| Compound | Symmetry | System | Method | Remark | E_form (EF at midgap) [eV] |
|---|---|---|---|---|---|
| NaCu3Te2 | C2/m | Vac_Cu defect, in the growth environment that most promotes this defect | ML-r²SCAN with HSE06 band edges | further charges may be stable | -0.56 |